Within ML-r2SCAN+rVV10 with HSE06 band edges, Ni₂Ge (101) deposited on Ba₃In₂O₆ (001), lattice match 2 (remark: this method failed a lab check) is found to have an electron barrier of -0.13 eV.
H₉LaSr₃ (space group P4/mmm) was studied in ML-HSE, where its electronic permittivity equals 4.32.
a-Ca₀.₇₅Hf₀.₁₉Ba₀.₀₆O₁.₁₉ was studied in ML-r²SCAN (remark: a learned potential made the glass), where its static dielectric constant equals 14.9.
A neutral nitrogen vacancy in CaGaLiN₂ (space group P2₁/c) (in the nitrogen-rich limit) was studied in ML-r²SCAN, where its formation energy equals 3.63 eV.
amorphous Mg51Ti36Sc13 oxide was studied in ML-r²SCAN (remark: a learned potential made the glass), where its formation energy equals -3.01 eV/atom.
Within ML-r2SCAN+rVV10, Fe(110) on MgB2(10−11) (aluminium diboride structure) (remark: this method failed a lab check) is found to have a work of separation of 3.50 J/m².
Within ML-HSE06+SOC, GaAs/In0.6875Al0.3125P on CdSe0.8125Te0.1875(110) (remark: this method failed a lab check) is found to have an electron barrier from the first layer into the second of 0.57 eV.
Ge₈La₃Sr (space group R3m) was studied in ML-r²SCAN, where its plasma frequency equals 3.23 eV.
W₃Sr in contact with Al₂O₃ was studied in ML-r²SCAN (remark: a learned potential made the glass), where its unrelaxed work of separation equals 2.01 J/m².
Within ML-r²SCAN, Ga₃TaZn₃ (space group R-3m) is found to have a shear modulus of 66 GPa.
Within ML-r²SCAN, B₂CRe₂ (space group P6₃/mmc) is found to have a shear modulus of 249 GPa.
Cm InGa3N4(010) [wurtzite (11-20)] on F-43m ZnS(110) was studied in ML-r2SCAN+rVV10 (remark: this method failed a lab check), where its work of separation equals 0.90 J/m².
Within ML-r²SCAN, AlBa₅O₁₅Ti₄ (space group Cm) is found to have an estimated band gap of 0.00 eV.
Within ML-r²SCAN, Ca₂DyMg₃ (space group P4/mmm) is found to have a plasma frequency of 4.11 eV.
Within ML-HSE06 on a learned potential's paths, tellurium vacancy hopping in zinc telluride (ion charge: -2, path: the easiest) is found to have a migration barrier of 1.82 eV.
Ni₂Ga₃ on In₂AsP (001) was studied in ML-r2SCAN with HSE06 band edges (remark: this method failed a lab check), where its electron barrier equals 0.00 eV.
Within ML-r2SCAN+U, a neutral magnesium vacancy in LiMg₇O₂₄Ti₈ (space group R3) (in the magnesium-rich limit) is found to have a formation energy of 7.85 eV.
Within ML-r2SCAN+rVV10, BeCd4HgTe6 (space group Pm) is found to have an estimated band gap of 1.11 eV.
Within ML-r2SCAN+U, Ag₂Cu₃O₄ (space group C2/m) (at 300 kelvin) is found to have an isotopically pure lattice thermal conductivity of 6.8 W/(m K).
Within ML-r2SCAN with HSE06 band edges, a hafnium-on-silicon antisite defect in Hf₂La₂O₉Si (space group C2/m) (growth conditions most conducive to defect formation) (remark: further charges may be stable) is found to have a formation energy with Fermi level in mid gap of 1.11 eV.
Within ML-r²SCAN, crystalline Ir₃Cu in contact with ZrO₂ (remark: a learned potential made the glass) is found to have a unrelaxed work of separation of 1.43 J/m².
Within ML-r²SCAN, Ag₂Sr₂Zn₃ (space group C2/m) is found to have an estimated band gap of 0.00 eV.
Within ML-r2SCAN+rVV10, C17H17BrO4 (space group P-1) is found to have a hole mass of 10.8 m_e.
Within ML-r²SCAN, the AuCoTe₂(0001) surface (space group R-3m) is found to have a surface energy of 0.48 J/m2.
Within ML-r2SCAN+rVV10 on a learned potential's paths, interstitial sulfur diffusion in As₇Ca₇S₈TeY₇ (space group Pc) (path: the easiest) is found to have a migration barrier of 0.76 eV.
Within ML-r2SCAN+U, HfMoO₄ (space group R-3m) is found to have a bulk modulus of 263 GPa.
As₂CoInSn₆ (space group P4mm) was studied in ML-r2SCAN+rVV10, where its shear modulus equals 25.6 GPa.
C₁₀H₁₂Br₄O (space group P2₁) was studied in ML-r2SCAN+rVV10, where its hole mass equals 7.7 m_e.
the LiNa₆O₁₉Si₇V(01-1) surface (space group P-1) was studied in ML-r2SCAN+rVV10, where its surface energy equals 0.90 J/m2.
Within ML-r2SCAN+rVV10 with HSE06 band edges, the CoAl (110)/KBr (001) interface is found to have an electron barrier of 2.65 eV.
Within ML-r2SCAN+rVV10, Pnma BaCu2S2(001) on F-43m ZnS(110) (remark: this method failed a lab check) is found to have a work of separation of 0.87 J/m².
Ag₂Ge₃P (space group P4₃32) was studied in ML-r²SCAN, where its bulk modulus equals 72 GPa.